A machine-learned model estimated all of the following values to approximate the stated functional; they are not calculations or measurements. Some random noise has been added.

ML-estimated hybrid DFT (HSE06) predicts the pair binding energy (neutral defects, positive means attraction) for the v_Zr-Ni_i complex in baddeleyite (zirconium oxide) to be 7.4 eV.
We report the ML-estimated hybrid DFT (HSE06) binding energy (positive if they attract) (between neutral defects) for Ba at the Hf position neighboring Se at the O position in monoclinic hafnium oxide as about 1.6 eV.
Q: What is the ML-estimated hybrid DFT (HSE06) binding energy (positive if they attract) (between neutral defects) for a nearest-neighbor Li$_{i}$–As$_{N}$ pair in zincblende boron nitride? A: about 0.46 eV.
For a system consisting of Ta_i-Re_Ga in GaAs, the ML-estimated hybrid DFT (HSE06) binding energy (positive if they attract) (between neutral defects) is about 1.76 eV.
The ML-estimated hybrid DFT (HSE06) value of the binding energy (positive if they attract) (between neutral defects) for a pair made of a Mn dopant on a Ce site and a Si dopant on an O site in ceria (CeO2) is 4.6 eV.
Using ML-estimated hybrid DFT (HSE06), we find that the binding energy E_b for neutral defects (energy cost of separating the pair) for a vacant Zr site paired with Cr on the Hf site in ordered Hf0.5Zr0.5O2 (Pc, an ordered alloy) is 1.5 eV.
Using ML-estimated hybrid DFT (HSE06), we find that the binding energy (positive if they attract) (between neutral defects) for a vacancy of O next to interstitial Fe in HfZrO4 (Pc, an ordered alloy) is 1.36 eV.
The ML-estimated hybrid DFT (HSE06) data give the E<sub>bind</sub> for neutral pair from neutral constituents (positive = bound) for O on P's site next to interstitial C in zinc-blende GaP (F-43m) as about 2.9 eV.
This section concerns Ga on Si's site next to O on C's site in 4H-SiC (P63mc), whose pair binding energy (energy released on pairing) for neutral defects in ML-estimated hybrid DFT (HSE06) is 3.4 eV.
We report the ML-estimated hybrid DFT (HSE06) complex binding energy (neutral pair from neutral constituents, positive = bound) for Mg on Y's site next to interstitial Co in cubic Y2O3 (Ia-3) as 5.12 eV.
Going by ML-estimated hybrid DFT (HSE06), the binding energy of the complex (positive if bound) for neutral defects for interstitial palladium complexed with a substitutional copper impurity at the cadmium site in CdTe should be about 0.99 eV.
The ML-estimated hybrid DFT (HSE06) value of the complex binding energy for neutral defects (positive means attraction) for the complex formed by zinc in an interstitial position and an antimony-on-hafnium substitution in ordered Hf0.5Zr0.5O2 (Pc, ordered alloy phase) is 1.59 eV.
The ML-estimated hybrid DFT (HSE06) number for the binding energy (positive if they attract) (between neutral defects) of the silver–nitrogen complex (Ag_i–N_O) in anatase titanium dioxide is about 2.30 eV.
Evaluating the E_bind (> 0 is attractive) for neutral defects for a nearest-neighbor Si_W–Pd_i pair in 2H-tungsten disulfide with ML-estimated hybrid DFT (HSE06) gives 1.62 eV.
If you need the binding energy (positive if they attract) (between neutral defects) for an arsenic–bromine defect pair (As_O–Br_O) in quartz-type GeO2, ML-estimated hybrid DFT (HSE06) gives 2.9 eV.
Q: What is the ML-estimated hybrid DFT (HSE06) association energy for neutral pair from neutral constituents (> 0 is attractive) for Pt on Zn's site next to Ta on Ga's site in InGaZnO4 (P2/m, an ordered alloy)? A: 0.8 eV.
For fluorine replacing nitrogen paired with boron at an interstitial site (F_N–B_i) in GaN (gallium(III) nitride), ML-estimated hybrid DFT (HSE06) gives the binding energy (positive if they attract) (between neutral defects) as about 0.5 eV.
[ML-estimated hybrid DFT (HSE06)] The association energy for neutral defects (positive means attraction) for a F_N-Zn_i pair in zinc-blende BN is 1.97 eV.
